Machine-learning estimates, not calculations

Formula	Space group	System	Theory	Remark	Result
alpha-Al2O3	R-3c	Be on Al's site next to Ca on Al's site	ML-estimated HSE06 hybrid DFT	shallow levels aren't counted	transition level ε(−1/0) measured from the VBM 1.47 eV
4H-SiC	-	C on the Si site neighboring Zn on the Si site	ML-HSE06 hybrid DFT	shallow levels aren't counted	transition level ε(0/+1) measured from the VBM 0.07 eV
hexagonal La2O3	P-3m1	F on the O site neighboring Sn on the La site	ML-predicted HSE06 hybrid DFT	shallow levels aren't counted	transition level ε(0/+2) measured from the VBM 3.47 eV
quartz (SiO2)	P3_221	As on the Si site neighboring Nb on the Si site	ML-estimated HSE06 hybrid DFT	shallow levels aren't counted	transition level ε(−2/−1) measured from the VBM 6.94 eV
zinc-blende SiGe	F-43m	Sn on Si's site next to a vacancy of Ge, an ordered alloy	ML-HSE06 hybrid DFT	shallow levels aren't counted	transition level ε(−2/−1) measured from the VBM 0.71 eV
β-Ga2O3	-	Si on the O site neighboring Cu at an interstitial site	ML-HSE06 hybrid DFT	shallow levels aren't counted	transition level ε(+3/+5) measured from the VBM 1.81 eV
m-ZrO2	-	Ta on the Zr site neighboring C at an interstitial site	ML-predicted HSE06 hybrid DFT	shallow levels aren't counted	transition level ε(+2/+5) measured from the VBM 2.62 eV
cubic C	Fd-3m	O at a substitutional site neighboring Li at an interstitial site	ML-predicted HSE06 hybrid DFT	shallow levels aren't counted	transition level ε(0/+1) measured from the VBM 2.13 eV